Estimates for ideal, clean interfaces

When Fm-3m Ag(100) on I4/mmm HfH2(101) is calculated with ML-estimated r2SCAN+rVV10, the work of separation W_sep is 2.04 J/m^2.
When the In2O3(110) (bixbyite type)/TiAl(101) interface is calculated with ML-estimated r2SCAN+rVV10 (remark: this method failed a lab check: a work of adhesion's change between two substrates), the work of separation W_sep is 2.96 J/m^2.
We ran ML-estimated r2SCAN+rVV10 on orthorhombic Pd2B(010) covered by cubic TiRu(110) and found that its work of separation W_sep is 3.63 J/m^2.
When hexagonal Ru(0001) covered by hexagonal Pm(0001) is calculated with ML-estimated r2SCAN+rVV10, the work of separation W_sep is 3.88 J/m^2.
When orthorhombic PtSi(100) covered by monoclinic Nb6C5(11-1) is calculated with ML-estimated r2SCAN+rVV10, the work of separation W_sep is 3.46 J/m^2.
When 4H SiC(11-20) covered by cubic SrPd2(111) is calculated with ML-estimated r2SCAN+rVV10 (remark: this method failed a lab check: work of separation), the work of separation W_sep is 2.41 J/m^2.
We ran ML-estimated r2SCAN+rVV10 on cubic V3Ge(110) covered by hexagonal Hf5Al3N(10-10) and found that its work of separation W_sep is 4.26 J/m^2.
We ran ML-estimated r2SCAN+rVV10 on D03 LaMg3(110) covered by L21 Co2MnSn(100) and found that its work of separation W_sep is 3.25 J/m^2.